The numbers that follow are not calculations or measurements: all are machine-learned estimates of what the specified method would give. Some random noise has been added.

The value we adopt for the ML-HSE06 defect-defect binding energy of one S atom in an interstitial position directly beside H substituting for O in hafnon, HfSiO4 (remark: all defects neutral) is 4.03 eV.
For the interfacial work of separation (both surfaces relaxed, impurity retained by the one that binds it more strongly) of Re-ended ReB2(0001) (rhenium diboride structure) coated with RuAl(110), with 0.62 ML of O at the boundary (remark: this method has passed no lab check, and failed one on pairs that react), ML-r2SCAN+rVV10 yields about 1.6 J/m².
Estimated segregation energy (minimum dopant energy over interface sites minus its energy within the semiconductor) for one C atom in an interstitial position at the interface of VIr (relaxed from COD 2310206) on Si(111) (remark: an idealized interface) (ML-r2SCAN): -1.8 eV.
With ML-r2SCAN, the dopant segregation energy (best interface site relative to the semiconductor interior, negative if the interface is preferred) for the B-on-Si substitution at the plane of contact between YTe and SiGe(110) (remark: an idealized interface) is -0.5 eV.
Checked the ML-HSE06 defect-defect binding energy for a complex of interstitial Fe and one Ru atom in an interstitial position at nearest-neighbour separation in SiGe (remark: all defects neutral) and got about 0.63 eV.
The neutral-pair binding energy obtained with ML-HSE06 for a complex of substitutional Au on the Ge site and one H atom in an interstitial position at nearest-neighbour separation in SiGe is about 1.86 eV.
As for a film of Ga(010) on rutile-type TiO2(110) with Si at 0.44 monolayer coverage at the interface (remark: not checked against measurements), the separation energy per unit area (after relaxation, impurity kept on the side that minimizes the energy) with ML-r2SCAN comes out at 0.85 J/m².
The interstitial-to-cluster binding energy for Ta at an interstitial site attached to a single B3V defect in Ge (remark: all defects neutral), according to ML-HSE06, is 5.4 eV.
According to ML-r2SCAN+rVV10, the relaxed work of separation (cost per unit area of detaching the film, with the impurity on the more favourable face) for Sn(100) on Si3N4(0001) (β-silicon nitride structure) with F at an areal density of 12.0 nm^-2 trapped beneath the film (remark: this method failed its lab check) equals 1.3 J/m².
